Machine-learning estimates, not calculations

[ML-predicted HSE06 hybrid DFT] Si (silicon), Na(Si)–F(i) complex: pair binding energy for Na(Si)^{-1} + F(i)^{+1} ⇌ (Na(Si)-F(i))^{0} (> 0 is attractive) = 1.72 eV
[estimated HSE06 hybrid DFT] ferroelectric orthorhombic hafnium oxide, Ta(Hf)–Na(i) complex: pair binding energy for Ta(Hf)^{-1} + Na(i)^{+1} ⇌ (Ta(Hf)-Na(i))^{0} (> 0 is attractive) = 0.5 eV
[surrogate HSE06 hybrid DFT] Ge (germanium), bismuth on a lattice site next to the vanadium interstitial: pair binding energy for Bi(Ge)^{+1} + vanadium(i)^{0} ⇌ (Bi(Ge)-vanadium(i))^{+1} (> 0 is attractive) = 0.23 eV
[estimated HSE06 hybrid DFT] InGaZnO4 (P2/m), Na on In's site next to Na on In's site, an ordered alloy: pair binding energy for Na(In)^{-2} + Na(In)^{-2} ⇌ (Na(In)-Na(In))^{-4} (> 0 is attractive) = -1.48 eV
[ML-predicted HSE06 hybrid DFT] hexagonal lanthanum oxide (P-3m1), Lu(La)–S(O) complex: pair binding energy for Lu(La)^{0} + S(O)^{+4} ⇌ (Lu(La)-S(O))^{+4} (> 0 is attractive) = 0.67 eV
[ML-estimated HSE06 hybrid DFT] GaN (gallium nitride), Re(Ga)–Ti(Ga) complex: pair binding energy for Re(Ga)^{-1} + Ti(Ga)^{0} ⇌ (Re(Ga)-Ti(Ga))^{-1} (> 0 is attractive) = 0.58 eV
[ML-predicted HSE06 hybrid DFT] ZnO (zinc oxide), C(i)–Fe(i) complex: pair binding energy for Fermi level at the valence band maximum (> 0 is attractive) = -1.84 eV
[surrogate HSE06 hybrid DFT] zinc-blende AlAs (F-43m), Be on Al's site next to Mg on Al's site: pair binding energy for Be(Al)^{-1} + Mg(Al)^{-1} ⇌ (Be(Al)-Mg(Al))^{-2} (> 0 is attractive) = -0.35 eV
[ML-HSE06 hybrid DFT] tetragonal SrTiO3 (I4/mcm), S on O's site next to a vacancy of O: pair binding energy for S(O)^{0} + V(O)^{+2} ⇌ (S(O)-V(O))^{+2} (> 0 is attractive) = 0.21 eV
[ML-HSE06 hybrid DFT] AlN (aluminum nitride), Ti(Al)–C(i) complex: pair binding energy for neutral pair from neutral constituents (> 0 is attractive) = 1.65 eV
[estimated HSE06 hybrid DFT] anatase titanium dioxide (I41/amd), Mg(Ti)–Na(Ti) complex: pair binding energy for neutral pair from neutral constituents (> 0 is attractive) = 0.87 eV
[ML-predicted HSE06 hybrid DFT] ordered Hf0.5Zr0.5O2 (Pc), La(Hf)–Li(i) complex, ordered alloy structure: pair binding energy for La(Hf)^{-1} + Li(i)^{-1} ⇌ (La(Hf)-Li(i))^{-2} (> 0 is attractive) = 0.28 eV
[ML-estimated HSE06 hybrid DFT] monoclinic gallium oxide, Be(i)–O(i) complex: pair binding energy for neutral pair from neutral constituents (> 0 is attractive) = 4.4 eV
[ML-predicted HSE06 hybrid DFT] 4H-SiC (P63mc), Al on Si's site next to N on Si's site: pair binding energy for neutral pair from neutral constituents (> 0 is attractive) = 2.52 eV
[ML-estimated HSE06 hybrid DFT] zinc-blende Si0.5Ge0.5 (F-43m), F(i)–O(i) complex, ordered alloy structure: pair binding energy for F(i)^{+1} + O(i)^{0} ⇌ (F(i)-O(i))^{+1} (> 0 is attractive) = 0.53 eV
[estimated HSE06 hybrid DFT] cubic calcium fluoride, Li(Ca)–C(i) complex: pair binding energy for neutral pair from neutral constituents (> 0 is attractive) = 4.85 eV
[ML-HSE06 hybrid DFT] monoclinic zirconia, Cd(Zr)–N(O) complex: pair binding energy for Cd(Zr)^{0} + N(O)^{+5} ⇌ (Cd(Zr)-N(O))^{+5} (> 0 is attractive) = 1.89 eV
[surrogate HSE06 hybrid DFT] MgO (magnesium oxide), Sb(Mg)–F(i) complex: pair binding energy for neutral pair from neutral constituents (> 0 is attractive) = 5.14 eV
[ML-predicted HSE06 hybrid DFT] InP (indium phosphide), Y(In)–H(i) complex: pair binding energy for neutral pair from neutral constituents (> 0 is attractive) = 0.22 eV
[ML-estimated HSE06 hybrid DFT] alpha-Al2O3 (R-3c), interstitial Li next to interstitial Mn: pair binding energy for Li(i)^{+1} + Mn(i)^{-1} ⇌ (Li(i)-Mn(i))^{0} (> 0 is attractive) = 1.16 eV
[estimated HSE06 hybrid DFT] C (Fd-3m), B on C's site next to Ru on C's site: pair binding energy for neutral pair from neutral constituents (> 0 is attractive) = 4.77 eV
[estimated HSE06 hybrid DFT] zinc-blende boron nitride, C(N)–Y(B) complex: pair binding energy for C(N)^{0} + Y(B)^{0} ⇌ (C(N)-Y(B))^{0} (> 0 is attractive) = 0.69 eV
[ML-estimated HSE06 hybrid DFT] GaAs (gallium arsenide), Sn(Ga)–W(Ga) complex: pair binding energy for Sn(Ga)^{+1} + W(Ga)^{-1} ⇌ (Sn(Ga)-W(Ga))^{0} (> 0 is attractive) = 0.31 eV
[ML-predicted HSE06 hybrid DFT] 2H-molybdenum disulfide, Cu(Mo)–Zn(Mo) complex: pair binding energy for Cu(Mo)^{0} + Zn(Mo)^{0} ⇌ (Cu(Mo)-Zn(Mo))^{0} (> 0 is attractive) = 0.89 eV